Surrogate-model predictions for real and hypothetical materials (not simulated directly)

Calculations on the WSi2 (110) (molybdenum disilicide structure)/Ca (001) interface with ML-r²SCAN+rVV10 (remark: this method failed a lab check) yield a work of separation of 2.01 J/m2.
With ML-r²SCAN+rVV10, we obtain for Cr(110) on Al2SiO5(001) (andalusite structure) (remark: this method failed a lab check) a work of separation of 1.46 J/m2.
With ML-r²SCAN+rVV10, we obtain for Pd(001) on BP(110) (zinc blende structure) (remark: this method failed a lab check) a work of separation of 3.22 J/m2.
Calculations on the AlF3 (11−20) (rhombohedral trifluoride structure)/Cd (0001) interface with ML-r²SCAN+rVV10 (remark: this method failed a lab check) yield a work of separation of 0.22 J/m2.
With ML-r²SCAN+rVV10, we obtain for the ZnF2 (100) (rutile structure)/Pb (001) interface (remark: this method failed a lab check) a work of separation of 0.27 J/m2.
Calculations on the RuB2 (110) (ruthenium diboride structure)/Mo (110) interface with ML-r²SCAN+rVV10 (remark: this method failed a lab check) yield a work of separation of 4.99 J/m2.
With ML-r²SCAN+rVV10, we obtain for the BaSO4 (100) (baryte structure)/Ca (001) interface (remark: this method failed a lab check) a work of separation of 0.61 J/m2.
With ML-r²SCAN+rVV10, we obtain for the RuO2 (110) (rutile structure)/Ce (001) interface (remark: this method failed a lab check) a work of separation of 5.15 J/m2.
With ML-r²SCAN+rVV10, we obtain for the Ti-terminated Ti2GaC (0001) (211 MAX structure)/Li (110) interface (remark: this method failed a lab check) a work of separation of 2.13 J/m2.
With ML-r²SCAN+rVV10, we obtain for the SnO2 (101) (rutile structure)/Pt3Sn (111) interface (remark: this method failed a lab check) a work of separation of 1.70 J/m2.
With ML-r²SCAN+rVV10, we obtain for the Na2O (111) (antifluorite structure)/Cd (0001) interface (remark: this method failed a lab check) a work of separation of 0.52 J/m2.
Calculations on the CoO-terminated PtCoO2 (01−11) (delafossite structure)/Mo (110) interface with ML-r²SCAN+rVV10 (remark: this method failed a lab check) yield a work of separation of 3.83 J/m2.
With ML-r²SCAN+rVV10, we obtain for the PtCoO2 (01−12) (delafossite structure)/Cr (110) interface (remark: this method failed a lab check) a work of separation of 3.60 J/m2.
Calculations on the WSi2 (101) (molybdenum disilicide structure)/Ni (111) interface with ML-r²SCAN+rVV10 (remark: this method failed a lab check) yield a work of separation of 4.28 J/m2.
Calculations on the MgAl2O4 (001) (spinel structure)/Rh (001) interface with ML-r²SCAN+rVV10 (remark: this method failed a lab check) yield a work of separation of 1.14 J/m2.
With ML-r²SCAN+rVV10, we obtain for the Ta2C (01−12) (anti-CdI2 structure)/Be (0001) interface (remark: this method failed a lab check) a work of separation of 3.43 J/m2.
With ML-r²SCAN+rVV10, we obtain for the MgB2 (10−11) (aluminium diboride structure)/Al3Sc (111) interface (remark: this method failed a lab check) a work of separation of 2.33 J/m2.
Calculations on Cr(110) on BaF2(110) (fluorite structure) with ML-r²SCAN+rVV10 (remark: this method failed a lab check) yield a work of separation of 0.60 J/m2.
Calculations on the ZrO2 (210) (polar orthorhombic hafnia structure)/Mo (110) interface with ML-r²SCAN+rVV10 (remark: this method failed a lab check) yield a work of separation of 1.69 J/m2.
Calculations on Cu(001) on TaC(110) (rock salt structure) with ML-r²SCAN+rVV10 (remark: this method failed a lab check) yield a work of separation of 3.66 J/m2.
Calculations on the NaTaO3 (001) (orthorhombic perovskite structure)/Cu (111) interface with ML-r²SCAN+rVV10 (remark: this method failed a lab check) yield a work of separation of 0.80 J/m2.
With ML-r²SCAN+rVV10, we obtain for the OsO2 (110) (rutile structure)/CuAu (101) interface (remark: this method failed a lab check) a work of separation of 1.63 J/m2.
With ML-r²SCAN+rVV10, we obtain for the Ta2Si (112) (CuAl2 structure)/TiN (001) interface (remark: this method failed a lab check) a work of separation of 2.49 J/m2.
With ML-r²SCAN+rVV10, we obtain for the Ta2O5 (111) (B-type pentoxide structure)/Os (0001) interface (remark: this method failed a lab check) a work of separation of 1.42 J/m2.